Rough figures, taken from calculations and perturbed at random.

Entry for an O-site vacancy complexed with Al incorporated on the Y sublattice (V<sub>O</sub>–Al<sub>Y</sub>) in bixbyite yttria: approximate r2SCAN (0/−) level relative to the valence band maximum = 4.3 eV.
For a system consisting of interstitial O complexed with interstitial O (O<sub>i</sub>–O<sub>i</sub>) in monoclinic gallium(III) oxide, the approximate PBE0 (0/2−) level relative to the valence band maximum is 3.2 eV.
System: Mg incorporated on the Zr sublattice complexed with Al incorporated on the Zr sublattice (Mg<sub>Zr</sub>–Al<sub>Zr</sub>) in m-zirconium dioxide (remark: the host may rearrange around Al_Zr–Mg_Zr(0); the host may rearrange around Al_Zr–Mg_Zr(-1)); functional: approximate HSE06; (0/−) level relative to the valence band maximum: about 1.3 eV.
The approximate HSE06 number for the (4+/3+) level relative to the valence band maximum of W incorporated on the In sublattice complexed with Hf incorporated on the In sublattice (W<sub>In</sub>–Hf<sub>In</sub>) in bixbyite indium(III) oxide (remark: Hf_In–W_In(+4) may not be converged) is 2.2 eV.
For the (2+/+) level relative to the valence band maximum of Hf on Al's site next to O on N's site in wurtzite AlN (P63mc), approximate r2SCAN yields 3.06 eV.
The approximate PBE0 number for the (0/2−) level relative to the valence band maximum of La on Hf's site next to La on Hf's site in HfZrO4 (Pc, an ordered alloy) (remark: the host may rearrange around La_Hf–La_Hf(0); La_Hf–La_Hf(-2) can rearrange into a lower defect; La_Hf–La_Hf can rearrange into a lower defect) is about 1.8 eV.
For the (2+/+) level relative to the valence band maximum for Y incorporated on the Al sublattice complexed with Cl incorporated on the O sublattice (Y<sub>Al</sub>–Cl<sub>O</sub>) in corundum (aluminum oxide), the approximate PBE0 value is 1.1 eV.
Evaluating the (2+/+) level relative to the valence band maximum for Mo on Ga's site in beta-Ga2O3 (C2/m) with approximate r2SCAN gives about 0.9 eV.
With approximate PBE0, the (2+/+) level relative to the valence band maximum for La on Zr's site next to Sr on Hf's site in HfZrO4 (Pc, an ordered alloy) (remark: the host may rearrange around La_Zr–Sr_Hf(+2); the host may rearrange around La_Zr–Sr_Hf(+1)) is about 0.77 eV.
With the approximate r2SCAN functional, the (2+/0) level relative to the valence band maximum for an O-site vacancy complexed with Ga incorporated on the Al sublattice (V<sub>O</sub>–Ga<sub>Al</sub>) in sapphire (aluminum oxide) works out to 2.83 eV.
Density functional theory with approximate r2SCAN puts the (0/−) level relative to the valence band maximum for a Zn-on-Ga antisite complexed with Li incorporated on the Zn sublattice (Zn<sub>Ga</sub>–Li<sub>Zn</sub>) in InGaZnO<sub>4</sub> (IGZO) (P2/m, No. 10, an ordered alloy) at 0.35 eV.
We report the approximate PBE0 (−/2−) level relative to the valence band maximum for an O-site vacancy complexed with a N-on-O antisite (V<sub>O</sub>–N<sub>O</sub>) in sinoite (disilicon dinitride oxide) as about 6.25 eV.
